Machine-learning estimates, not calculations

[surrogate r²SCAN+rVV10] Ti2AlN (0001)/Tb (10-10) interface: separation work = 2.8 J/m^2
[surrogate r²SCAN+rVV10] MgPd (111)/YCo5 (10-10) interface: separation work = 3.2 J/m^2
[surrogate r²SCAN+rVV10] Ni(111) on ZrSiO4(100) (zircon structure) (remark: this method failed a lab check: a work of adhesion's change between two substrates): ideal work of separation (W_sep) = 1.1 J/m^2
[surrogate r²SCAN+rVV10] P63/mmc BN(0001) on Cmcm BaZnOS(001): separation work = 0.3 J/m^2
[surrogate r²SCAN+rVV10] SrRuO3 (010)/orthorhombic BaTiO3 (100) interface (remark: this method failed a lab check: work of separation): separation work = 3 J/m^2
[surrogate r²SCAN+rVV10] V3Sb (111)/AlN (0001)A interface (remark: this method failed a lab check: work of separation): separation work = 3.7 J/m^2
[surrogate r²SCAN+rVV10] LaB6 (111)/InN (0001)B interface (remark: this method failed a lab check: work of separation): separation work = 2.4 J/m^2
[surrogate r²SCAN+rVV10] ScSi (010)/CuAu (110) interface: separation work = 2.5 J/m^2
[surrogate r²SCAN+rVV10] InGaO3 (10-12)/BaHI (001) interface: separation work = 0.5 J/m^2
[surrogate r²SCAN+rVV10] Cmc21 MoP2(010) on Fm-3m ScSe(100): separation work = 1.4 J/m^2
[surrogate r²SCAN+rVV10] Pt2Ge3 (100)/PdTe2 (0001) interface: separation work = 1.6 J/m^2
[surrogate r²SCAN+rVV10] Al (111)/Pt6Si5 (001) interface: separation work = 3 J/m^2
[surrogate r²SCAN+rVV10] P4/mmm NbIr(100) on P4/mbm Mo3B2(110): separation work = 5.6 J/m^2
[surrogate r²SCAN+rVV10] FePd (101)/KMgF3 (100) interface (remark: this method failed a lab check: work of separation): separation work = 0.6 J/m^2
[surrogate r²SCAN+rVV10] Hf (10-10)/TaO2 (101) interface: separation work = 3.3 J/m^2
[surrogate r²SCAN+rVV10] CuMnAs (100)/ScGe (010) interface: separation work = 1.9 J/m^2